These calculated values have been blurred a little, so none is exact.

In the case of WSeS on PtTeS (remark: this method failed a lab check: barrier for holes), the E_v(bottom layer) - E_v(top layer) from approximate r2SCAN+rVV10 with HSE06 band edges is -0.5 eV.
The approximate r2SCAN+rVV10 with HSE06 band edges prediction for the E_v(bottom layer) - E_v(top layer) of CF on CdI2 (remark: this method failed a lab check: barrier for holes) is about 2.27 eV.
Property: E_v(bottom layer) - E_v(top layer); system: BiTeCl on MoTe2 (remark: unreliable, as it has next to no gap; this method failed a lab check: barrier for holes); approximate r2SCAN+rVV10 with HSE06 band edges value: about 1.90 eV.
Approximate r2SCAN+rVV10 with HSE06 band edges | PtTeSe on MoTeS (remark: this method failed a lab check: barrier for holes) | E_v(bottom layer) - E_v(top layer) | -0.21 eV
The approximate r2SCAN+rVV10 with HSE06 band edges prediction for the E_v(bottom layer) - E_v(top layer) of W0.5Mo0.5Te2/WSe2 bilayer (remark: this method failed a lab check: barrier for holes) is about -0.9 eV.
Method: approximate r2SCAN+rVV10 with HSE06 band edges; property: E_v(bottom layer) - E_v(top layer); structure: HfSe2/HfSSe bilayer (remark: this method failed a lab check: barrier for holes); value: -0.5 eV.
